- La-Sr-Ga compound La6SrGa in I4/mmm: ML-DFT (r2SCAN) elastic constant (C44) 21.9 GPa